Ba2Na2CoNi2F12 [#36] | ML-r²SCAN+U | electron effective mass 30 electron masses
BaCu2SiTe4 [I-42m] | ML-r²SCAN+rVV10 | electron effective mass 0.35 electron masses
Ge3N4 [#217] | ML-r²SCAN+rVV10, without spin-orbit coupling, over all directions | electron effective mass 0.266 electron masses
CsLiLa2Se4 [#5] | ML-r²SCAN+rVV10 | electron effective mass 0.68 electron masses
Na3In2GaO6 [C2/m] | ML-HSE06 with spin-orbit coupling where it matters, over all directions | electron effective mass 0.32 electron masses
Sr2AgP3 [#14] | ML-r²SCAN+rVV10 | electron effective mass 0.61 electron masses
RbSr2GeSe3S6 [#79] | ML-r²SCAN+rVV10 | electron effective mass 0.90 electron masses
KRuH2Cl8 [#149] | ML-r²SCAN+rVV10 | electron effective mass 12.2 electron masses
SrNiIrO6 [#163] | ML-r2SCAN | electron effective mass 6.2 electron masses
C9H19ClN2O2S2Si [#7] | ML-r²SCAN+rVV10 | electron effective mass 8.0 electron masses
NaNiPO4 [#63] | ML-r2SCAN | electron effective mass 9.5 electron masses
SrNd4Si3O13 [#15] | ML-r2SCAN | electron effective mass 1.92 electron masses
RbNa3(SeO3)2 [#15] | ML-r2SCAN | electron effective mass 2.12 electron masses
Li3ZrHg3O2F9 [P-3m1] | ML-r²SCAN+rVV10 | electron effective mass 0.59 electron masses
CdThCl6 [#12] | ML-r²SCAN+rVV10 | electron effective mass 3.3 electron masses
Na3HfV6Ni3O17 [P-1] | ML-r²SCAN+U | electron effective mass 7.2 electron masses
Ge6MoOs2 [#180] | ML-r2SCAN | electron effective mass 1.01 electron masses
FeB7As8O32 [#82] | ML-r²SCAN+U | electron effective mass 38 electron masses
K4Mg3ZnAs4 [P-42m] | ML-r2SCAN | electron effective mass 0.187 electron masses
CsY6PaBeS13 [#11] | ML-r²SCAN+rVV10 | electron effective mass 6.1 electron masses
Sc2S3 [P21/m] | ML-r²SCAN+rVV10 | electron effective mass 0.88 electron masses
RaMg2Al6O12 [P-6] | ML-r2SCAN | electron effective mass 0.44 electron masses
Sr3Ni2O4Cl2 [I4/mmm] | ML-r²SCAN+U | electron effective mass 1.31 electron masses
NaY(BH4)4 [#63] | ML-r2SCAN | electron effective mass 1.51 electron masses